Calculated results with some random noise added

Compound & Symmetry & Case & Functional & Remark & Result \\
\hline
ZnS & F-43m & H in interstitial configuration carrying total charge -1, zinc-blende & approximate r2SCAN & - & rate-limiting migration barrier (in all three dimensions) 1.01 eV \\
Sc2O3 & - & Pd on interstitial sites, q = +2, bixbyite, unpaired electrons: 2 & approximate r2SCAN & If the spin changes on the way, to 0 unpaired electrons, the barrier in r2SCAN could be as low as 1.37 eV; If the spin changes on the way, to 0 unpaired electrons, the barrier in HSE06 could be as low as 1.28 eV & kinetic barrier to long-range diffusion (in all three dimensions) 2.05 eV \\
WS2 & P63/mmc & Ge_i(+2), bulk 2H & approximate r2SCAN & r2SCAN's barrier changed by -0.18 eV from the smaller supercell to the larger, so it may not be converged in the cell's size & energy barrier for diffusion (excluding formation) (within the (0 0 1) plane) 1.83 eV \\
SnO & P4/nmm & interstitial helium diffusion, tetragonal, charge 0 & approximate r2SCAN & - & migration barrier (within the (0 0 1) plane) 0.41 eV \\
diamond-cubic C & - & interstitial vanadium diffusion, charge state 0, unpaired electrons: 1 & approximate HSE & - & migration barrier (in all three dimensions) 1.93 eV \\
MgO & Fm-3m & beryllium migration by the interstitial mechanism, rock-salt, charge +2 & approximate r2SCAN & - & rate-limiting migration barrier (in all three dimensions) 1.86 eV \\
Y3Al5O12 & - & mobile interstitial Fe with charge +3, garnet, unpaired electrons: 5 & approximate r2SCAN & - & diffusion barrier (in all three dimensions) 0.79 eV \\